Learned estimates of DFT results for known or invented materials (not calculations)

Crystal & Symmetry & System & Method & Remark & Donor level (1+/0) above E_v [eV] \\
\hline
Ba4Sn3O10 & I4/mmm, no. 139 & H_i & ML-r2SCAN with HSE06 band edges & further charges may be stable & 3.09 \\